Surrogate-model predictions

Task: estimate the surrogate r²SCAN+rVV10 result for hexagonal YCu5(11-21) covered by cubic LaSn3(110).
Answer: work of separation 2.3 J/m²

Task: estimate the surrogate r²SCAN+rVV10 result for orthorhombic NiSi(011) covered by cubic YPd3(100).
Answer: work of separation 3.6 J/m²

Q: What does surrogate r²SCAN+rVV10 give for orthorhombic InOF(011) covered by monoclinic Pt5Se4(001) (remark: this method failed a lab check: work of separation)?
A: The work of separation is 0.6 J/m².

Task: estimate the surrogate r²SCAN+rVV10 result for tetragonal CdSiAs2(101) covered by cubic NbO(110) (remark: this method failed a lab check: work of separation).
Answer: work of separation 1.6 J/m²

Task: estimate the surrogate r²SCAN+rVV10 result for Cu3Au(111) bonded to fluorite-type CeO2(111) (remark: this method failed a lab check: a work of adhesion's change between two substrates).
Answer: work of separation 1.1 J/m²

Task: estimate the surrogate r²SCAN+rVV10 result for hexagonal AuSn(10-10) covered by tetragonal NbAs(101).
Answer: work of separation 1.8 J/m²

Task: estimate the surrogate r²SCAN+rVV10 result for Fm-3m LaMg3(100) on R-3m B6O(01-12) (remark: this method failed a lab check: work of separation).
Answer: work of separation 3.2 J/m²

Task: estimate the surrogate r²SCAN+rVV10 result for orthorhombic Zr2Se(110) covered by cubic RuAl(111).
Answer: work of separation 4.6 J/m²

Task: estimate the surrogate r²SCAN+rVV10 result for cubic GaN(110) covered by tetragonal FeGa3(101).
Answer: work of separation 2.3 J/m²

Q: What does surrogate r²SCAN+rVV10 give for NaCl-type NaH(100) covered by CuAu-type NbIr(101) (remark: this method failed a lab check: work of separation)?
A: The work of separation is 1.1 J/m².

Q: What does surrogate r²SCAN+rVV10 give for cubic ZnGa2O4(111) covered by orthorhombic Ag2SeO4(001)?
A: The work of separation is 1.6 J/m².

Task: estimate the surrogate r²SCAN+rVV10 result for rhombohedral KErTe2(10-14) covered by cubic Mg2Ge(110).
Answer: work of separation 0.9 J/m²

Q: What does surrogate r²SCAN+rVV10 give for NaCl-type HoS(100) covered by Pu2C3-type Y2C3(100)?
A: The work of separation is 1.3 J/m².

Q: What does surrogate r²SCAN+rVV10 give for tetragonal YSi2(001) covered by tetragonal TaO2(110)?
A: The work of separation is 1.3 J/m².

Task: estimate the surrogate r²SCAN+rVV10 result for loellingite FeAs2(001) covered by face-centered cubic Au(111) (remark: this method failed a lab check: work of separation).
Answer: work of separation 2.1 J/m²

Task: estimate the surrogate r²SCAN+rVV10 result for hexagonal C(0001) covered by face-centered cubic Ag(111).
Answer: work of separation 0.4 J/m²

Q: What does surrogate r²SCAN+rVV10 give for trigonal MgI2(0001) covered by hexagonal Cr2AlC(10-10) (remark: this method failed a lab check: work of separation)?
A: The work of separation is 0.2 J/m².

Task: estimate the surrogate r²SCAN+rVV10 result for Cr(110) bonded to rutile-type RuO2(100) (remark: this method has passed no lab check, and failed one on pairs that react).
Answer: work of separation 4.4 J/m²

Task: estimate the surrogate r²SCAN+rVV10 result for tetragonal Zr3GeO8(001) covered by cubic ScN(100).
Answer: work of separation 1.5 J/m²

Q: What does surrogate r²SCAN+rVV10 give for rhombohedral SrCN2(01-12) covered by rhombohedral CsICl2(01-12)?
A: The work of separation is 0.3 J/m².

Q: What does surrogate r²SCAN+rVV10 give for cubic Nb3Al2C(100) covered by cubic LaPb3(110)?
A: The work of separation is 2 J/m².

Task: estimate the surrogate r²SCAN+rVV10 result for trigonal MgCl2(0001) covered by orthorhombic SiS2(100).
Answer: work of separation 0.1 J/m²

Task: estimate the surrogate r²SCAN+rVV10 result for Co(0001) bonded to V-terminated cubic perovskite-type SrVO3(001) (remark: this method has passed no lab check, and failed one on pairs that react).
Answer: work of separation 2 J/m²

Q: What does surrogate r²SCAN+rVV10 give for cubic Pd3Sn(111) covered by L12 ThRh3(111)?
A: The work of separation is 3.6 J/m².

Q: What does surrogate r²SCAN+rVV10 give for R-3m Y2C(0001) on P-3m1 BaMg2Bi2(10-11) (remark: this method failed a lab check: work of separation)?
A: The work of separation is 1.1 J/m².

Q: What does surrogate r²SCAN+rVV10 give for cubic YMg(100) covered by cubic LuMg(111)?
A: The work of separation is 1.9 J/m².

Task: estimate the surrogate r²SCAN+rVV10 result for monoclinic LuTaO4(010) covered by face-centered cubic Au(111) (remark: this method failed a lab check: work of separation).
Answer: work of separation 0.5 J/m²

Task: estimate the surrogate r²SCAN+rVV10 result for tetragonal AlInAs2(100) [zincblende (110)] covered by cubic LaMg(100) (remark: this method failed a lab check: work of separation).
Answer: work of separation 1.9 J/m²

Q: What does surrogate r²SCAN+rVV10 give for tetragonal CdGeAs2(100) covered by tetragonal AgAlS2(101)?
A: The work of separation is 0.8 J/m².

Q: What does surrogate r²SCAN+rVV10 give for Cmcm YGe(111) on Cmcm DyCl3(010) (remark: this method failed a lab check: work of separation)?
A: The work of separation is 0.8 J/m².

Q: What does surrogate r²SCAN+rVV10 give for Sn(100) bonded to Co2Si-type Ni2Si(101) (remark: this method has passed no lab check, and failed one on pairs that react)?
A: The work of separation is 2 J/m².

Q: What does surrogate r²SCAN+rVV10 give for I4/m Zr5Te4(100) on Fm-3m BaF2(110) (remark: this method failed a lab check: work of separation)?
A: The work of separation is 0.5 J/m².